Estimates, from a fitted model

Columns: ML-estimated band gap [eV]; ML-estimated linear thermal expansion coefficient [10⁻⁶/K]; ML-estimated highest phonon frequency [cm-1]; ML-estimated Young modulus [GPa]
GdLiS2 | 3.4 17.0 321 73
CuGa0.1In0.9Se2 | 1.1 8.6 229 60
Ag3S3Sc | 1.5 15.3 330 52
S0.94Te0.06 | 2.4 28.4 496 17.2
O13Rb3Si2Ta3 | 4.4 6.8 1129 170
B2H6O7Sr | 6.7 23.3 3684 60
Be3Ca9S11Se | 3.8 14.0 527 89
Ba0.94Tl0.06Te | 2.9 16.2 109 43.3
NiO6OsSr2 | 0.62 10.2 730 127
Tb0.92Er0.08N | 1.5 8.8 424 271
Er2MgSSe3 (Fd-3m) | 2.7 7.9 294 60
Al2PSb | 1.8 4.2 425 96
LiNbO7Se2 | 3.8 18.2 938 76
GaAs0.4Sb0.6 | 0.72 6.5 257 93
Cd3PS4I | 2.7 14.5 478 40.0
ClSeY (P4/nmm) | 3.0 13.7 259 47.1
InNaO3Sr | 4.1 14.4 544 135
BaO3Y | 3.9 10.6 577 143
BaBr0.97Cl0.03I | 5.5 32.4 133 30.3
NaO10YZr4 | 5.2 9.1 789 199
Ge18H14N2O2S2 | 1.9 19.1 1888 30.3
AsInS3 | 2.0 14.7 374 41.9
S3SnSr | 1.7 14.5 341 70
Al2SiTe3 | 1.9 13.6 467 37.0
YHoO3 | 5.8 8.5 624 193
BaNb2Rb2Te11 | 0.8 24.4 245 27.3
O3S3Sb4 | 2.2 15.5 576 45.7
BaP2S8Zr | 2.6 13.1 598 36.7
Dy0.3Er0.7MnO3 | 1.3 8.7 688 196
S2Sm | 2.0 13.7 368 107
Pb0.98Ge0.02Se (Fm-3m) | 0.23 19.5 43.3 67
Ga2PbSe6Sn | 1.7 10.3 276 41.2